Estimates, from a fitted model

# ML-estimated highest zone-centre phonon frequency [meV]; ML-estimated Debye temperature θ_D [K]; ML-estimated volume per atom [Å³]
KInAs2O7 (P21/c, monoclinic) 120, 348, 14.73
Rb1.54Cu0.51Ti7.49O16 110, 518, 12.51
Eu3.57Sc0.43Br6O 36, 176, 28.1
La2Li0.83Cu0.17O4 82, 384, 13.85
BaBrCl 22, 197, 31.3
In2TeSe2 29, 156, 33.0
Sr14Ga8Ge3 23, 222, 32.0
C2O (Pa-3, cubic) 300, 265, 13.58
Li4SiO4 (Cmcm, orthorhombic) 120, 771, 9.13
Ba3(PSe4)2 56, 190, 29.2
Na2Ni2O3 (Pnma) 84, 430, 11.46
Mg2As1.9P0.1O7 130, 537, 11.71
Rb2LiInCl6 40, 208, 26.4
Sr3CaNb2S9 54, 288, 23.8
YbSi (Cmcm, orthorhombic) 42, 290, 21.5
Ta5C6 81, 587, 10.97
AgCrMo2O8 120, 350, 12.49
K2PdI6 25, 110, 38.0
H2La2Ti3O10 220, 478, 11.47
BeSnP2 73, 441, 19.68
NaCdCO3F 190, 344, 12.77
Ni3Te4 29, 236, 20.5
Sr3Nb2CdO9 100, 403, 13.60
CoS2Br 57, 243, 20.4
Ba2Ho2O2S3 69, 256, 23.0
Sr3CaNb2O9 100, 464, 13.88
FeMoB2O6 160, 573, 9.52
Na4Zr5Pb2O16 85, 449, 12.72
Rb3Sb2Cl9 38, 167, 31.8
Li2Al2H17C5N15 470, 432, 9.29
TaGeAs 35, 390, 16.73
Cs2CrK8Br5O4 58, 182, 29.5